{"formula": "AsCrLi2N2Te3", "sg": "P1, no. 1", "case": "single Cr ↔ Te site swap, charge: 0", "xc": "ML-r2SCAN", "E_f (close antisite pair) [eV]": 3.94}
{"formula": "GeO6PtSn", "sg": "Pmc2_1, no. 26", "case": "(010) surface", "xc": "ML-r2SCAN", "surface energy γ [J/m2]": 1.39}
{"formula": "Ge2O6VZn", "sg": "P2_1/c, no. 14", "xc": "ML-r²SCAN+U", "average electron effective mass [mₑ]": 0.35}
{"formula": "MgO6PtSr3", "sg": "R-3c, no. 167", "case": "substitutional Fe on the Sr site", "xc": "ML-r²SCAN with HSE06 band edges", "remark": "further charges may be stable", "(−/0) CTL above the VBM [eV]": 3.27}
{"formula": "Al0.5In0.5As0.625Sb0.375/AlAs interface, pseudomorphic on GaAs(001)", "xc": "ML-HSE06 + SOC", "remark": "this method failed a lab check", "CBO (AlAs relative to Al0.5In0.5As0.625Sb0.375) [eV]": 0.04}
{"formula": "Zn6VO4(PO4)3", "sg": "P1", "case": "N on P's site", "xc": "an ML model of the study of a defect (r²SCAN, against HSE06's band edges)", "remark": "further charges may be stable", "defect formation energy (DFE) with E_F at the center of the band gap, under defect-favoring growth conditions [eV]": 5.94}
{"formula": "non-crystalline Si0.41C0.09H0.5 (2.000 g/cm3)", "xc": "ML-r²SCAN+rVV10", "remark": "a learned potential made the glass", "modulus of elasticity [GPa]": 69}
{"formula": "B4Ga10O23Sr2", "sg": "Cmc2_1, no. 36", "xc": "ML-HSE06", "E_f [eV atom⁻¹]": -2.25}
{"formula": "Lu8O11", "sg": "Cc", "case": "(10-1) surface, from the bulk band edges", "xc": "ML-r2SCAN", "ionization potential [eV]": 2.94}
{"formula": "AlNiTa4", "sg": "I422, no. 97", "xc": "ML-r2SCAN", "plasma frequency [eV]": 2.97}
{"formula": "AsLaP2Sn", "sg": "Pna2_1, no. 33", "case": "(310) surface", "xc": "ML-r2SCAN", "surface energy γ [J/m2]": 0.64}
{"formula": "La3S4/Si(110) stack, with segregated Sn", "xc": "ML-r²SCAN with HSE06 band edges", "remark": "this method failed a lab check", "φ_Bn [eV]": 0.35}
{"formula": "GeO12P3Ta", "sg": "R3c, no. 161", "xc": "ML-r2SCAN", "incompressibility [GPa]": 110}
{"formula": "La3N7Th4", "sg": "R3, no. 146", "xc": "ML-r²SCAN, quasi-harmonic to first order", "mean linear thermal expansion coefficient at 300 K from r2SCAN [10⁻⁶/K]": 7.4}
{"formula": "O9P3Sn", "sg": "Cc, no. 9", "xc": "ML-r²SCAN+U", "m_h* [mₑ]": 10.2}
{"formula": "O8Ta2Te3", "sg": "Pbam, no. 55", "xc": "ML-r2SCAN", "remark": "without LO-TO splitting", "highest optical phonon frequency at Γ [cm^-1]": 833}